# Estimates from a network trained on simulations for known or invented materials

[ML-r2SCAN meta-GGA] a-Y2O3-SiO2-TiO2 (molar ratio 28.2:42.3:29.5) (remark: a learned potential made the glass): formation energy = -3.36 eV/atom
[ML-r2SCAN with HSE06 band edges] ScCo/SiGe (001) Schottky contact (remark: this method failed a lab check): electron barrier = 0.33 eV
[ML-r2SCAN meta-GGA] Mg2NbAlCo10(132) slab (space group No. 49): work function = 4.33 eV
[ML-r2SCAN meta-GGA] TaV4N5(0001) slab (space group No. 187): work function = 5.62 eV
[ML-r2SCAN with HSE06 band edges] AlV3O9 (space group C2/c), Fe on Al's site, in the growth that favours it most (remark: further charges may be stable): formation energy with Fermi level in mid gap = 0.36 eV
[ML-r2SCAN+rVV10] BeSnTe2 (space group No. 156): bulk modulus = 42.4 GPa
[ML-r2SCAN meta-GGA] Fe3LuGa8 (space group No. 221), iron–lutetium anti-site defect pair, charge: 0: energy to exchange two nearby atoms = 2.05 eV
[ML-r2SCAN meta-GGA] TiCr2Sn6 (space group No. 21): shear modulus = 44.7 GPa